Within ML-DFT (r2SCAN), Ho2B3Au9 in Cmcm is found to have a shear modulus G of 34 GPa. CoRu2BrO3F2 in C2 was studied in ML-r2SCAN+rVV10, where its shear modulus G equals 43 GPa. VBrSe in Immm was studied in ML-r2SCAN+rVV10, where its shear modulus G equals 21 GPa. CrNb6O4 in I4mm was studied in ML-DFT (r2SCAN), where its shear modulus G equals 102 GPa.